Ga₃K₃As₄ (Pnna) by ML-r2SCAN + SOC => spin splitting of the valence band 0.00 meV
Pb2ZrTiO6 (Cc) by ML-r2SCAN + SOC => spin splitting of the valence band 18.93 meV
C₆H₈FNO (P2₁/c) by ML-r2SCAN + SOC => spin splitting of the valence band 0.00 meV
Li6NCl3 (P21/c) by ML-r2SCAN + SOC => spin splitting of the valence band 0.00 meV
Rb2BaTiO4 (P2/m) by ML-r2SCAN + SOC => spin splitting of the valence band 0.00 meV
BiAcNaH (P3m1) by ML-r2SCAN + SOC => spin splitting of the valence band 2.59 meV
CaGa2GeO6 (C2/c) by ML-r2SCAN + SOC => spin splitting of the valence band 0.00 meV
AsH₁₆C₁₁NO₇ (P1̄) by ML-r2SCAN + SOC => spin splitting of the valence band 0.00 meV